ML-RPBE gives a (11-20)-oriented rhombohedral Hf3O12Sc4 surface (R-3, No. 148) a RPBE-calculated oxygen adsorption energy ΔE_O* of 1.71 eV.
ML-r²SCAN gives crystalline MoTc on amorphous HfO2 with 4.5 O/nm² between them (remark: a learned potential made the glass; this method failed a lab check) an eWF of 4.53 eV.